ML estimates (not simulated directly):

[ML-r2SCAN meta-GGA] BRh₂SrZn₂ (P4/mmm, tetragonal): Poisson's ratio (μ) = 0.240
[ML-r²SCAN+rVV10] TlLuSe2 (R-3m): effective mass of electrons along the crystallographic c axis = 1.53 m_e